# Learned estimates of DFT results (not simulated directly)

## CaMnTe2O6 (space group No. 14)
ML-r2SCAN+U results
remark: without LO-TO splitting
highest optical phonon frequency at Γ: 744 cm^-1

## Ba3Zn6Si4TeO20 (space group C2/m)
ML-DFT-r2SCAN results
remark: without LO-TO splitting
highest optical phonon frequency at Γ: 1038 cm^-1

## Rb2NbSCl5 (space group I4mm)
ML-r2SCAN+rVV10 results
remark: without LO-TO splitting
highest optical phonon frequency at Γ: 474 cm^-1

## Sn4CaSr3O12 (space group No. 6)
ML-DFT-r2SCAN results
remark: without LO-TO splitting
highest optical phonon frequency at Γ: 744 cm^-1

## ZnHg2Se2S (space group No. 146)
ML-r2SCAN+rVV10 results
remark: without LO-TO splitting
highest optical phonon frequency at Γ: 286 cm^-1

## CrIn2Te4 (space group No. 164)
ML-r2SCAN+rVV10 results
remark: without LO-TO splitting
highest optical phonon frequency at Γ: 200 cm^-1

## RePr3O8 (space group No. 14)
ML-r2SCANh results
remark: without LO-TO splitting
highest optical phonon frequency at Γ: 848 cm^-1

## ZnCu2SiTe2Se2 (space group No. 5)
ML-DFT-r2SCAN results
remark: without LO-TO splitting
highest optical phonon frequency at Γ: 378 cm^-1